These calculated values have been blurred a little, so none is exact

{"compound": "m-HfO2", "system": "S–S complex (S_O–S_O)", "method": "approximate DFT-HSE06", "remark": "a level of S_O–S_O may be missing", "complex binding energy for Fermi energy at the conduction band edge (> 0 is attractive) [eV]": 0.25}
{"compound": "diamond-cubic Ge", "system": "Al–S complex (Al_Ge–S_Ge)", "method": "approximate DFT-HSE06", "complex binding energy for Al_Ge (q = -1) + S_Ge (q = 0) → (Al_Ge-S_Ge) (q = -1) (> 0 is attractive) [eV]": 0.81}
{"compound": "4H-SiC", "system": "B–Sc complex (B_Si–Sc_Si)", "method": "approximate DFT-HSE06", "complex binding energy for B_Si (q = 0) + Sc_Si (q = 0) → (B_Si-Sc_Si) (q = 0) (> 0 is attractive) [eV]": 1.31}
{"compound": "wurtzite GaN", "space_group": "P63mc", "system": "Sn on Ga's site next to a vacancy of Ga", "method": "approximate DFT-HSE06", "complex binding energy for Sn_Ga (q = +1) + V_Ga (q = -3) → (Sn_Ga-V_Ga) (q = -2) (> 0 is attractive) [eV]": 1.26}
{"compound": "alpha-Al2O3", "space_group": "R-3c", "system": "C–N complex (C_O–N_O)", "method": "approximate DFT-HSE06", "complex binding energy for C_O (q = -1) + N_O (q = -1) → (C_O-N_O) (q = -2) (> 0 is attractive) [eV]": -0.51}
{"compound": "m-ZrO2", "system": "Ga–Mg complex (Ga_Zr–Mg_Zr)", "method": "approximate DFT-HSE06", "remark": "the host may rearrange around Ga_Zr–Mg_Zr(0)", "complex binding energy for neutral pair from neutral constituents (> 0 is attractive) [eV]": 0.87}
{"compound": "CuAu-I ordered InGaAs2", "space_group": "P-4m2", "system": "Si on In's site next to a vacancy of In, an ordered alloy", "method": "approximate DFT-HSE06", "remark": "v_In can rearrange into a lower defect", "complex binding energy for Si_In (q = +1) + V_In (q = -1) → (Si_In-V_In) (q = 0) (> 0 is attractive) [eV]": 0.16}
{"compound": "beta-Ga2O3", "space_group": "C2/m", "system": "Ca on Ga's site next to a vacancy of Ga", "method": "approximate DFT-HSE06", "remark": "Ca_Ga–v_Ga(-3) may not be converged; Ca_Ga–v_Ga can rearrange into a lower defect; the host may rearrange around v_Ga(-2); v_Ga can rearrange into a lower defect", "complex binding energy for Ca_Ga (q = -1) + V_Ga (q = -2) → (Ca_Ga-V_Ga) (q = -3) (> 0 is attractive) [eV]": -0.26}
{"compound": "HfZrO4", "space_group": "Pc", "system": "La–Si complex (La_Hf–Si_Hf), compositionally ordered alloy", "method": "approximate DFT-HSE06", "remark": "the host may rearrange around La_Hf–Si_Hf(+2); the host may rearrange around La_Hf(+2)", "complex binding energy for Fermi level at the host's own trapped hole's level (> 0 is attractive) [eV]": 0.32}
{"compound": "MgO", "space_group": "Fm-3m", "system": "Li–H complex (Li_Mg–H_i)", "method": "approximate DFT-HSE06", "complex binding energy for Fermi energy at the valence band edge (> 0 is attractive) [eV]": 0.82}